Surrogate-model predictions

- monoclinic Ni3Sn4(001)/rhombohedral Sb2Te2Se(0001) interface: surrogate r2SCAN+rVV10 (remark: this method failed a lab check: work of separation) ideal work of separation (W_sep) 0.63 J/m²
- Mo(110) on ZrO2(−111) (baddeleyite structure): surrogate r2SCAN+rVV10 (remark: this method failed a lab check: a work of adhesion's change between two substrates) separation work 1.82 J/m²
- monoclinic Ir4Si5(001)/cubic PbS(100) interface: surrogate r2SCAN+rVV10 (remark: this method failed a lab check: work of separation) ideal work of separation (W_sep) 1.45 J/m²
- hexagonal YbSi2(11-21)/monoclinic Cu2GeSe3(010) interface: surrogate r2SCAN+rVV10 (remark: this method failed a lab check: work of separation) ideal work of separation (W_sep) 1.33 J/m²
- Mo(110)/B-terminated Mo2B(001) interface: surrogate r2SCAN+rVV10 (remark: this method has passed no lab check, and failed one on pairs that react) separation work 5.39 J/m²
- cubic ZnTe(100)/orthorhombic PtGeSe(010) interface: surrogate r2SCAN+rVV10 ideal work of separation (W_sep) 0.7 J/m²
- Rh(111)/C54-structured TiSi2(001) interface: surrogate r2SCAN+rVV10 (remark: this method has passed no lab check, and failed one on pairs that react) separation work 4.97 J/m²
- Im-3m Na(100) on Pnnm OsSb2(110): surrogate r2SCAN+rVV10 (remark: this method failed a lab check: work of separation) ideal work of separation (W_sep) 1.18 J/m²
- cubic Cs2TeBr6(111)/monoclinic BiO2(111) interface: surrogate r2SCAN+rVV10 ideal work of separation (W_sep) 0.32 J/m²
- tetragonal FePt(100)/tetragonal WO3(001) interface: surrogate r2SCAN+rVV10 (remark: this method failed a lab check: work of separation) ideal work of separation (W_sep) 1.3 J/m²
- monoclinic Ni5Ge3(110)/orthorhombic Zr3AlN(021) interface: surrogate r2SCAN+rVV10 ideal work of separation (W_sep) 3.86 J/m²
- P63/mmc NiAs(10-11) on Pnma PdGe(011): surrogate r2SCAN+rVV10 ideal work of separation (W_sep) 2.02 J/m²
- hexagonal VB2(10-12)/rhombohedral InSe(0001) interface: surrogate r2SCAN+rVV10 (remark: this method failed a lab check: work of separation) ideal work of separation (W_sep) 1.15 J/m²
- monoclinic Ba2TiO4(001)/orthorhombic Cu2CdSiS4(010) interface: surrogate r2SCAN+rVV10 ideal work of separation (W_sep) 0.58 J/m²
- cubic VN(100)/cubic MgSc2S4(100) interface: surrogate r2SCAN+rVV10 (remark: this method failed a lab check: work of separation) ideal work of separation (W_sep) 0.74 J/m²
- P21/c Co2Al9(101) on Fm-3m Au(110): surrogate r2SCAN+rVV10 ideal work of separation (W_sep) 3.05 J/m²
- TaN(10-10) (P-62m)/cubic ScB12(110) interface: surrogate r2SCAN+rVV10 ideal work of separation (W_sep) 4.16 J/m²
- cubic Ir(100)/cubic YIr2(110) interface: surrogate r2SCAN+rVV10 ideal work of separation (W_sep) 4.73 J/m²
- Na(110) on Sc-ended ScB2(11−21) (aluminium diboride structure): surrogate r2SCAN+rVV10 (remark: this method has passed no lab check, and failed one on pairs that react) separation work 0.78 J/m²
- tetragonal NbP(001)/cubic HfC(100) interface: surrogate r2SCAN+rVV10 ideal work of separation (W_sep) 5.12 J/m²
- orthorhombic BaCO3(100)/orthorhombic InGaN2(100) [wurtzite (11-20)] interface: surrogate r2SCAN+rVV10 ideal work of separation (W_sep) 0.82 J/m²
- trigonal La2O2Se(01-11)/cubic SrTiO3(100) interface: surrogate r2SCAN+rVV10 ideal work of separation (W_sep) 1.32 J/m²
- tetragonal TiAl(001)/cubic GaAs(110) interface: surrogate r2SCAN+rVV10 (remark: this method failed a lab check: work of separation) ideal work of separation (W_sep) 3.17 J/m²
- tetragonal W2B(101)/TiO2(110) (P42/mnm) interface: surrogate r2SCAN+rVV10 (remark: this method failed a lab check: work of separation) ideal work of separation (W_sep) 2.09 J/m²